Task: estimate the ML model of a dielectric-dependent hybrid+SOC result for the KNbO3/Ba0.5Pb0.5TiO3 heterojunction (substrate: NdGaO3(001)) (remark: this method failed a lab check).
Answer: E_c(second layer) - E_c(first layer) 0.5 eV

Task: estimate the ML-r²SCAN+rVV10 result for the Sb (01-12)–monolayer PdSe2 interface.
Answer: unrelaxed work of separation W_sep 0.4 J/m2

Task: estimate the ML-r²SCAN with hybrid band edges result for a film of Ti0.7Er0.3O1.13N0.48 on GaN (remark: a learned potential made the glass; this method failed a lab check; 4f levels left out).
Answer: conduction band discontinuity (barrier for electrons) 0.3 eV

Q: What does ML-r2SCAN give for amorphous Co66Fe25B9 (remark: a learned potential made the glass; the modulus is about 15% above a fully relaxed glass's)?
A: The Young's modulus is 160 GPa.

Task: estimate the ML-r2SCAN result for the ScRh/3C-SiC (001) metal-semiconductor junction.
Answer: γ_int 1.3 J/m2

Q: What does ML-HSE06 give for a-Al2O3–Y2O3–SiO2–Sc2O3 (41.2 mol% Al2O3, 18.5 mol% Y2O3, 31.9 mol% SiO2, 8.4 mol% Sc2O3) (remark: a learned potential made the glass)?
A: The predicted band gap E_g including band-tail states is 5.5 eV.

Q: What does ML-r2SCAN give for the (10-14) surface plane of SrGa2H8 (space group R-3m, no. 166)?
A: The surface energy γ is 0.1 J/m2.

Q: What does ML-r2SCAN give for BaZrTeO6 (space group P312, no. 149)?
A: The shear modulus is 37 GPa.

Q: What does ML-r²SCAN+rVV10 give for Os (0001) on B-ended TaB2 (0001) (remark: this method failed a lab check)?
A: The work of separation is 4.4 J/m2.

Task: estimate the ML-r²SCAN with HSE06 band edges result for a native Ba interstitial (Ba(i)) in Ba(OH)2·3H2O (space group Pnma, no. 62) (at the allowed chemical potentials that minimize its formation energy) (remark: further charges may be stable).
Answer: formation energy with the Fermi level at midgap 4.1 eV

Q: What does ML-r²SCAN+rVV10 give for the (001) surface plane of Tl6Cd2Br3I7 (space group Pm, no. 6)?
A: The surface energy γ is 0.2 J/m2.

Task: estimate the ML-r2SCAN result for amorphous W20Ni21P42Ta17 (remark: a learned potential made the glass).
Answer: formation energy per atom (E_form) -0.3 eV/atom